{"compound": "cubic CaCu2Si3Ni4Au", "space_group": "Fm-3m, no. 225", "method": "ML-r²SCAN", "volume-specific absorption cross-section σ_abs/V of a small sphere in H₂O (700–1350 nm) [μm²/μm³]": 6.81}
{"compound": "monoclinic Ti4Nb3Zn2", "space_group": "C2/m, no. 12", "method": "ML-r²SCAN", "rms band velocity at the Fermi level [×10⁵ m/s]": 2.26}